These calculated values have been blurred a little, so none is exact.

Q: What is the approximate HSE06+SOC shift of the electron barrier for P_Si at the a-Ti0.33Si0.67/Si contact (plane 2, site 1, 4 Si neighbours, sample 3)? A: about -0.47 eV.
In this work, the binding energy (positive if they attract) (Fermi level at the conduction band's bottom) for a substitutional B atom next to a substitutional Bi atom in germanium at the approximate hybrid DFT (HSE06) level is about 0.71 eV.
Approximate r²SCAN (VASP, unrelaxed, k points: 2) puts the shift of the electron barrier for the C-for-Ge substitution at plane 2, site 2 (2 Ge + 2 Si coordination) in a-Ti0.62(Si,Ge)0.38-on-Si0.5Ge0.5 contact sample 1 at about 0.02 eV.
For reference, the approximate DFT (r2SCAN) transition level above valence band (-2/-3) for a Sn substitutional on Hf next to a Ta substitutional on Hf in monoclinic hafnium oxide (remark: some electrons of Sn_Hf–Ta_Hf(-2) may be the host's own; some electrons of Sn_Hf–Ta_Hf(-3) may be the host's own) is 4.70 eV.
If you need the segregation energy per defect for a Σ13(510) grain boundary in Mo with S in hole 1 and S in hole 2, approximate LDA (VASP, on a learned potential's structure) gives about -2.1 eV.
Approximate PBE0 predicts the binding energy (positive if they attract) (F_O(+1) + Ti_Zr(-1) → F_O–Ti_Zr(0)) for a F substitutional on O next to a Ti substitutional on Zr in m-zirconia to be 0.36 eV.
With approximate r²SCAN+rVV10 with HSE06 band edges, the hole barrier from the lower sheet into the upper for the 2D heterostructure indium monoselenide/tin disulfide (remark: this method failed a lab check: barrier for holes) is -0.96 eV.
Applied to Hg0.5Mg0.5Te/CdTe on CdTe(110), approximate HSE06+SOC gives the electron barrier from the first layer into the second as 0.00 eV.
With the approximate r²SCAN (VASP, relaxed) functional, the segregation energy from the bulk for Ga for Si in the film (site 8, with 7 Ti and 2 Si as neighbours) at a contact of amorphous Ti0.50Si0.50 on Si, sample 15 works out to -0.19 eV.
This section concerns Pm-3m HoMg(100) on P21/m ZrTe3(001), whose work of separation in approximate r²SCAN+rVV10 is about 2.26 J/m².
Note on an Y substitutional on Hf next to an Y substitutional on Zr in HZO (Pc, chemically ordered alloy): binding energy (positive if they attract) (between neutral defects) with approximate hybrid DFT (HSE06) is about 0.75 eV.
Estimated conduction offset (film less substrate) for I-42d MgGeAs2(001) on Fm-3m LaP(100) (approximate r²SCAN+rVV10 with HSE06 band edges): 1.5 eV.
Q: What is the approximate DFT (r2SCAN) segregation energy (from the interior of Si0.5Ge0.5) for Sb substituting for Ge or Si at the Si0.5Ge0.5/Si(111) heterointerface (1.95·10¹⁴ at./cm²) (remark: the alloy is an ordered stand-in)? A: about -0.1 eV.
